Please note that all values here are machine-learned estimates of the indicated method's results, not actual calculations or measurements. Some random noise has been added.

[ML-estimated HSE06] The binding energy for the 1NN complex of substitutional Re on the W site with one Te atom in place of a host S atom in bulk 2H-WS2 (remark: all defects neutral) is 0.39 eV.
ML-estimated HSE06 vacancy-dopant cluster binding energy (amount by which the neutral cluster lies below all its isolated neutral parts) for a cluster of one Sb and one Se substituted next to a vacancy in germanium: 3.88 eV.
As for the TiAl(101)/TaB(111) (CrB structure) boundary decorated with Mg impurities at 5.5e14 cm⁻² (remark: this method has passed no lab check, and failed one on pairs that react), the relaxed work of adhesion with ML-estimated r2SCAN+rVV10 comes out at 1.99 J/m².
At the ML-estimated HSE06 level, the pair binding strength (energy by which the neutral pair lies below its separate neutral constituents) for the nearest-neighbour pair of Ti at a site normally held by Mo and a single S vacancy in monolayer MoS2 is about 1.9 eV.
When B on the Si sublattice at the interface of Si(110) with an overlayer of FeCo2Si (Heusler type) (remark: an idealized interface) is treated with ML-estimated r2SCAN, the segregation energy (final minus initial energy as the dopant leaves the semiconductor interior for the best interface site) is about -0.46 eV.
Within ML-estimated r2SCAN, the best-site segregation energy (interface minus semiconductor interior) for the Ga_Si substitutional defect at the plane of contact between VCoSi (relaxed from COD 8102916) and Si(111) (remark: an idealized interface) comes to -0.8 eV.
Note that the ML-estimated HSE06 neutral-interstitial binding energy for Na at an interstitial site attached to the Ga2V complex in Ge is 1.8 eV.
The ML-estimated r2SCAN number for the dopant segregation energy (positive if the dopant prefers the semiconductor interior to every interface site) of an interface between NbAu2 and Si(111) containing the Be_Si substitutional defect (remark: an idealized interface) is -1.71 eV.
